Machine-learning estimates, not calculations

estimated r²SCAN+rVV10 gives C2/c LaNbO4(010) on Pna21 CdP2(100) a work of separation per unit area of 0.39 J/m^2.
estimated r²SCAN+rVV10 gives Fm-3m Pt(111) on P6/mmm YGa2(11-20) a work of separation per unit area of 4.19 J/m^2.
estimated r²SCAN+rVV10 predicts that R-3m LiPb(10-11) on Pnma NiSi(011) has a work of separation per unit area of 1.85 J/m^2.
estimated r²SCAN+rVV10 gives Co (111) [Fm3̄m] deposited on Pt₂Ge (101̄0) [P6̄2m] a work of separation per unit area of 3.72 J/m^2.
estimated r²SCAN+rVV10 predicts that P-62m TaN(10-10) on I4/mcm CuAl2(101) has a work of separation per unit area of 3.12 J/m^2.
estimated r²SCAN+rVV10 predicts that Nb (110) [Im3̄m] deposited on MgGeN₂ (010) [Pna2₁] (remark: this method failed a lab check: work of separation) has a work of separation per unit area of 2.9 J/m^2.
estimated r²SCAN+rVV10 predicts that Au (111) [Fm3̄m] deposited on Lu (0001) [P6₃/mmc] has a work of separation per unit area of 3.97 J/m^2.
estimated r²SCAN+rVV10 gives MoN (101̄0) [P6₃mc] deposited on WC (101̄0) [P6̄m2] a work of separation per unit area of 4.22 J/m^2.
estimated r²SCAN+rVV10 predicts that AcH₂ (111) [Fm3̄m] deposited on RuAl (111) [Pm3̄m] has a work of separation per unit area of 3.46 J/m^2.
estimated r²SCAN+rVV10 predicts that SrMg₂As₂ (0001) [P3̄m1] deposited on SrCl₂ (111) [Fm3̄m] has a work of separation per unit area of 0.28 J/m^2.
estimated r²SCAN+rVV10 gives YB₄ (100) [P4/mbm] deposited on ThOTe (001) [P4/nmm] (remark: this method failed a lab check: work of separation) a work of separation per unit area of 0.78 J/m^2.
estimated r²SCAN+rVV10 gives CuAl (001) [C2/m] deposited on RbN₃ (101) [I4/mcm] (remark: this method failed a lab check: work of separation) a work of separation per unit area of 0.73 J/m^2.
estimated r²SCAN+rVV10 predicts that Sb (011̄5) [R3̄m] deposited on PdAs₂ (111) [Pa3̄] has a work of separation per unit area of 1.18 J/m^2.
estimated r²SCAN+rVV10 predicts that TbHg (111) [Pm3̄m] deposited on TaB₂ (101̄1) [P6/mmm] has a work of separation per unit area of 2.55 J/m^2.
estimated r²SCAN+rVV10 predicts that P6/mmm NbB2(10-11) on Pbcn FeAl3Si2(110) has a work of separation per unit area of 2.53 J/m^2.
estimated r²SCAN+rVV10 gives ThTe (110) [Pm3̄m] deposited on AlSb (110) [F4̄3m] (remark: this method failed a lab check: work of separation) a work of separation per unit area of 1.07 J/m^2.
estimated r²SCAN+rVV10 gives R-3c Ga2O3(0001) on R-3m GeSb2Te4(0001) a work of separation per unit area of 0.4 J/m^2.
estimated r²SCAN+rVV10 predicts that P4/mmm BaNb4O6(001) on Fm-3m NaCl(110) (remark: this method failed a lab check: work of separation) has a work of separation per unit area of 0.77 J/m^2.
estimated r²SCAN+rVV10 gives Co (101̄1) [P6₃/mmc] deposited on NiSi₂ (111) [Fm3̄m] a work of separation per unit area of 3.49 J/m^2.
estimated r²SCAN+rVV10 gives Fm-3m Pd(100) on P63/mmc Ru(10-11) a work of separation per unit area of 4.71 J/m^2.
estimated r²SCAN+rVV10 gives I4/mcm Mo5Si3(100) on C2/m TaTe2(20-1) a work of separation per unit area of 1.38 J/m^2.
estimated r²SCAN+rVV10 gives Pd₁₆S₇ (110) [I4̄3m] deposited on YAg (110) [Pm3̄m] a work of separation per unit area of 3.49 J/m^2.
estimated r²SCAN+rVV10 gives Pm-3m MgPd(100) on Pm-3m BaMoO3(100) a work of separation per unit area of 1.7 J/m^2.
estimated r²SCAN+rVV10 gives I4/mcm CuAl2(211) on Fm-3m Co2MnSn(100) a work of separation per unit area of 4.04 J/m^2.